an orthorhombic AuSn4(010)/orthorhombic FeSe2(101) Schottky contact was studied in ML-r2SCAN+rVV10 with HSE06 band edges (remark: this method failed a lab check), where its Schottky barrier height for electrons equals 1.14 eV.
Within ML-r2SCAN+rVV10 with HSE06 band edges, I4/mcm Ta2B(001) on Pmc21 AlGaN2(010) [wurtzite (10-10)], fit 2 (remark: this method failed a lab check) is found to have a Schottky barrier height for electrons of 1.70 eV.
a hexagonal NbN(10-10)/orthorhombic BaZnOS(010) Schottky contact was studied in ML-r2SCAN+rVV10 with HSE06 band edges (remark: this method failed a lab check), where its Schottky barrier height for electrons equals 1.95 eV.
a hexagonal WC(10-10)/orthorhombic LaOS(110) Schottky contact, coincidence cell 2 was studied in ML-r2SCAN+rVV10 with HSE06 band edges (remark: this method failed a lab check), where its Schottky barrier height for electrons equals 2.30 eV.
a tetragonal TiAl3(001)/ferroelectric orthorhombic HfO2(100) Schottky contact was studied in ML-r2SCAN+rVV10 with HSE06 band edges (remark: this method failed a lab check), where its Schottky barrier height for electrons equals 1.52 eV.
Within ML-r2SCAN+rVV10 with HSE06 band edges, Pm-3m NdZn(100) on Pcca BiGaO3(001) (remark: this method failed a lab check; 4f levels left out) is found to have a Schottky barrier height for electrons of 0.39 eV.
Within ML-r2SCAN+rVV10 with HSE06 band edges, Fm-3m TaC(100) on P42/nmc Zn3P2(100), fit 2 (remark: this method failed a lab check) is found to have a Schottky barrier height for electrons of 0.90 eV.
an orthorhombic NiSi(001)/wolframite-type ZnWO4(110) Schottky contact was studied in ML-r2SCAN+rVV10 with HSE06 band edges (remark: this method failed a lab check), where its Schottky barrier height for electrons equals 0.39 eV.